a-Ge$_{24}$As$_{21}$Te$_{14}$S$_{41}$
functional: ML-r²SCAN+D3
remark: a learned potential made the glass
energy of formation per atom: -0.10 eV per atom

a-Al$_{0.55}$Si$_{0.45}$O$_{0.973}$N$_{0.501}$
functional: ML-r2SCAN
remark: a learned potential made the glass
energy of formation per atom: -2.32 eV per atom

amorphous Sb72Sc28 oxynitride with 11% N
functional: ML-r2SCAN
remark: a learned potential made the glass
energy of formation per atom: -1.99 eV per atom

a-As$_{16}$Te$_{78}$Se$_6$
functional: ML-r²SCAN+D3
remark: a learned potential made the glass
energy of formation per atom: 0.12 eV per atom

a-Ge$_{34}$As$_5$Sb$_{24}$S$_{37}$
functional: ML-r²SCAN+D3
remark: a learned potential made the glass
energy of formation per atom: -0.07 eV per atom

a-Ga$_4$Ge$_{41}$Se$_5$S$_{50}$
functional: ML-r²SCAN+D3
remark: a learned potential made the glass
energy of formation per atom: -0.25 eV per atom

amorphous Al53Si29Sr9Y9 oxide
functional: ML-r2SCAN
remark: a learned potential made the glass
energy of formation per atom: -3.17 eV per atom

amorphous Si65Sr14Y11Al10 oxide
functional: ML-r2SCAN
remark: a learned potential made the glass
energy of formation per atom: -3.11 eV per atom

a-Si$_{11}$As$_{13}$Se$_{37}$S$_{39}$
functional: ML-r²SCAN+D3
remark: a learned potential made the glass
energy of formation per atom: -0.18 eV per atom

amorphous 45.5SiO$_2$·19.8Al$_2$O$_3$·34.7MgO
functional: ML-r2SCAN
remark: a learned potential made the glass
energy of formation per atom: -2.99 eV per atom

amorphous Y28Ge6S66
functional: ML-r²SCAN+D3
remark: a learned potential made the glass
energy of formation per atom: -1.58 eV per atom

amorphous Ge39Ga22S39
functional: ML-r²SCAN+D3
remark: a learned potential made the glass
energy of formation per atom: -0.28 eV per atom

a-Ge$_{32}$Si$_{30}$As$_{24}$Te$_{14}$
functional: ML-r²SCAN+D3
remark: a learned potential made the glass
energy of formation per atom: -0.02 eV per atom

a-Ta$_{0.66}$La$_{0.34}$O$_{1.851}$N$_{0.206}$
functional: ML-r2SCAN
remark: a learned potential made the glass
energy of formation per atom: -2.96 eV per atom

amorphous 77.7Al$_2$O$_3$·14.6Ta$_2$O$_5$·5.8MgO·1.9Ga$_2$O$_3$
functional: ML-r2SCAN
remark: a learned potential made the glass
energy of formation per atom: -3.07 eV per atom

amorphous 46.3La$_2$O$_3$·37.4SiO$_2$·16.3Y$_2$O$_3$
functional: ML-r2SCAN
remark: a learned potential made the glass
energy of formation per atom: -3.47 eV per atom

amorphous 69.5Al$_2$O$_3$·20.3MgO·10.2SiO$_2$
functional: ML-r2SCAN
remark: a learned potential made the glass
energy of formation per atom: -3.08 eV per atom

amorphous Si69Sr31 oxynitride with 38% N
functional: ML-r2SCAN
remark: a learned potential made the glass
energy of formation per atom: -2.31 eV per atom

a-Si$_{0.44}$Al$_{0.19}$Sc$_{0.19}$La$_{0.18}$O$_{1.23}$N$_{0.327}$
functional: ML-r2SCAN
remark: a learned potential made the glass
energy of formation per atom: -2.84 eV per atom

a-Ge$_5$As$_{21}$Sb$_{11}$Te$_{41}$Se$_{22}$
functional: ML-r²SCAN+D3
remark: a learned potential made the glass
energy of formation per atom: 0.02 eV per atom

amorphous Si72La28 oxide
functional: ML-r2SCAN
remark: a learned potential made the glass
energy of formation per atom: -3.14 eV per atom

amorphous 75SiO$_2$·21.2La$_2$O$_3$·3.8Y$_2$O$_3$
functional: ML-r2SCAN
remark: a learned potential made the glass
energy of formation per atom: -3.27 eV per atom

amorphous Si80Y20 oxynitride with 18% N
functional: ML-r2SCAN
remark: a learned potential made the glass
energy of formation per atom: -2.69 eV per atom

amorphous 56.5Al$_2$O$_3$·38.7SiO$_2$·4.8Ta$_2$O$_5$
functional: ML-r2SCAN
remark: a learned potential made the glass
energy of formation per atom: -3.05 eV per atom